Output of a DFT surrogate for possibly hypothetical materials (not calculations):

According to ML-r2SCAN meta-GGA, LaRh<sub>2</sub>S<sub>3</sub> in #63 has an Im(ε) at 633 nm of 11.6.